Approximate values from a learned model for known or invented materials (not calculations):

ML-r2SCAN+rVV10 with HSE06 band edges run on monolayer GeSe on Zn(10-10) (remark: this method failed a lab check) finished: n-type SBH = 0.9 eV
ML-r2SCAN+rVV10 with HSE06 band edges run on monolayer MoS2 on Cu3Au(111) (remark: this method failed a lab check) finished: n-type SBH = 0.5 eV
ML-r2SCAN+rVV10 with HSE06 band edges run on ML PdSe2 on a PtTe2 electrode (remark: this method failed a lab check) finished: n-type SBH = 0.8 eV
ML-r2SCAN+rVV10 with HSE06 band edges run on monolayer PtSe2 on AuAl2(111) (remark: this method failed a lab check) finished: n-type SBH = 0.9 eV
ML-r2SCAN+rVV10 with HSE06 band edges run on ML PbI2 on a ZrSiSe electrode (remark: this method failed a lab check) finished: n-type SBH = 0.7 eV
ML-r2SCAN+rVV10 with HSE06 band edges run on ML PtS2 on a Pd(111) electrode (remark: this method failed a lab check) finished: n-type SBH = 1.3 eV
ML-r2SCAN+rVV10 with HSE06 band edges run on ML WSSe (Se side down) on an Au(110) electrode (remark: this method failed a lab check) finished: n-type SBH = 0.9 eV
ML-r2SCAN+rVV10 with HSE06 band edges run on ML MoSe2 on a NbC(100) electrode (remark: this method failed a lab check) finished: n-type SBH = 0.3 eV
ML-r2SCAN+rVV10 with HSE06 band edges run on ML PdS2 on a Sn(101) electrode (remark: this method failed a lab check) finished: n-type SBH = 0.5 eV
ML-r2SCAN+rVV10 with HSE06 band edges run on ML SnSe on a Nb2CS2 electrode (remark: this method failed a lab check) finished: n-type SBH = 1.6 eV
ML-r2SCAN+rVV10 with HSE06 band edges run on ML HfS2 on a WSi2(110) electrode (remark: this method failed a lab check) finished: n-type SBH = 0.3 eV
ML-r2SCAN+rVV10 with HSE06 band edges run on ML WSSe (S side down) on a Cu(111) electrode (remark: this method failed a lab check) finished: n-type SBH = 0.4 eV
ML-r2SCAN+rVV10 with HSE06 band edges run on ML SnSe on an As(01-12) electrode (remark: this method failed a lab check) finished: n-type SBH = 1.0 eV
ML-r2SCAN+rVV10 with HSE06 band edges run on monolayer PtTe2 on Sb(0001) (remark: this method failed a lab check) finished: n-type SBH = 0.4 eV
ML-r2SCAN+rVV10 with HSE06 band edges run on monolayer InSe on Ca2N (remark: this method failed a lab check) finished: n-type SBH = 0.4 eV
ML-r2SCAN+rVV10 with HSE06 band edges run on ML WSi2N4 on a VSe2 electrode (remark: this method failed a lab check) finished: n-type SBH = 2.2 eV
ML-r2SCAN+rVV10 with HSE06 band edges run on ML MoSSe (S side down) on a VS2 electrode (remark: this method failed a lab check) finished: n-type SBH = 1.1 eV
ML-r2SCAN+rVV10 with HSE06 band edges run on monolayer GeSe on Ir(100) (remark: this method failed a lab check) finished: n-type SBH = 0.7 eV
ML-r2SCAN+rVV10 with HSE06 band edges run on ML WSi2N4 on a Cu(111) electrode (remark: this method failed a lab check) finished: n-type SBH = 1.2 eV
ML-r2SCAN+rVV10 with HSE06 band edges run on ML SnS2 on a HfSiS electrode (remark: this method failed a lab check) finished: n-type SBH = 0.2 eV
ML-r2SCAN+rVV10 with HSE06 band edges run on ML GaTe on a CoSi2(111) electrode (remark: this method failed a lab check) finished: n-type SBH = 1.3 eV
ML-r2SCAN+rVV10 with HSE06 band edges run on ML phosphorene on an Os(10-10) electrode (remark: this method failed a lab check) finished: n-type SBH = 0.6 eV
ML-r2SCAN+rVV10 with HSE06 band edges run on ML PtS2 on a ZrC(100) electrode (remark: this method failed a lab check) finished: n-type SBH = 0.6 eV
ML-r2SCAN+rVV10 with HSE06 band edges run on monolayer WSSe (Se side down) on Al(110) (remark: this method failed a lab check) finished: n-type SBH = 0.7 eV